Surrogate-model predictions for real and hypothetical materials.

[ML-r2SCAN+rVV10] Al0.65Lu0.23Si0.12O1.56 glass (remark: a learned potential made the glass): formation energy per atom (E_form) = -3.32 eV/atom
[ML-r2SCAN+rVV10] amorphous Co58Al42 oxide (remark: a learned potential made the glass): formation energy per atom (E_form) = -2.39 eV/atom
[ML-r2SCAN+rVV10] Si0.66Mg0.22B0.12O1.72 glass (remark: a learned potential made the glass): formation energy per atom (E_form) = -2.91 eV/atom
[ML-r2SCAN+rVV10] Ge0.14Sb0.42Te0.44 glass (remark: a learned potential made the glass): formation energy per atom (E_form) = 0.06 eV/atom